Q: What does ML-r²SCAN+rVV10 give for Be(0001)/RuAl(110), coincidence cell 4 (remark: this method failed a lab check)?
A: The work of separation is 4.37 J m-2.

Task: estimate the ML-r²SCAN+rVV10 result for Fm-3m BaSe(100) on R-3m MgAl2Se4(0001) (remark: this method failed a lab check).
Answer: work of separation 0.27 J m-2

Q: What does ML-r²SCAN+rVV10 give for TbAs(100)/SiC2N4(100) (remark: this method failed a lab check)?
A: The work of separation is 0.99 J m-2.

Q: What does ML-r²SCAN+rVV10 give for Ti5Te4(110)/TiN(100), coincidence cell 2 (remark: this method failed a lab check)?
A: The work of separation is 0.84 J m-2.

Task: estimate the ML-r²SCAN+rVV10 result for Fd-3m Ge(100) on Fm-3m CaTe(100) (remark: this method failed a lab check).
Answer: work of separation 0.66 J m-2

Q: What does ML-r²SCAN+rVV10 give for Lu(10-11)/Si(111), coincidence cell 3 (remark: this method failed a lab check)?
A: The work of separation is 3.29 J m-2.

Q: What does ML-r²SCAN+rVV10 give for hexagonal C(0001)/HgO2H2(0001) (P-3m1) (remark: this method failed a lab check)?
A: The work of separation is 0.35 J m-2.

Task: estimate the ML-r²SCAN+rVV10 result for P42/mnm MoO2(100) on Cmcm ZrTe5(010) (remark: this method failed a lab check).
Answer: work of separation 0.21 J m-2

Q: What does ML-r²SCAN+rVV10 give for Li(110)/CaSe(100) (remark: this method failed a lab check)?
A: The work of separation is 0.55 J m-2.

Task: estimate the ML-r²SCAN+rVV10 result for Pd(110)/NbRh3(110), coincidence cell 3 (remark: this method failed a lab check).
Answer: work of separation 5.29 J m-2

Task: estimate the ML-r²SCAN+rVV10 result for Fm-3m Cu(111) on R-3m Pt3Te4(0001) (remark: this method failed a lab check).
Answer: work of separation 1.52 J m-2

Task: estimate the ML-r²SCAN+rVV10 result for Li2PdO2(011)/RbErO2(0001) (remark: this method failed a lab check).
Answer: work of separation 0.30 J m-2